# Neural-network predictions for materials that may not exist (not first-principles results)

ML-r²SCAN+U run on BaBiCoO4 [I4mm] finished: C13 = 56 GPa
ML-r²SCAN+U shifted to the HSE06 gap run on YTiO3 [R-3, rhombohedral] finished: refractive index along the c axis at 589 nm = 2.21